tetragonal Li₂LuYFe₂F₁₂ (P4̄m2), temperature: 300 by ML-DFT (r2SCAN) => mean lattice thermal conductivity with one isotope of each element at 300 K by the Boltzmann equation in r2SCAN 2.17 W/(m K)
amorphous SiO₂/HfO₂ stack with a layer of rubidium oxide at a cation areal density of 10.9×10¹⁴ cm⁻² by ML-DFT (r2SCAN) (remark: a learned potential made the glass; this method failed a lab check; the HfO2 is largely crystalline) => threshold shift -2.192 V
orthorhombic Sc₂NbN₃(103) (Immm) by ML-DFT (r2SCAN) => work function 2.30 eV
NiGeTe glass (atomic ratio Ni:Ge:Te = 17:4:79) by ML-r2SCAN+rVV10 (remark: a learned potential made the glass) => formation energy 0.01 eV/atom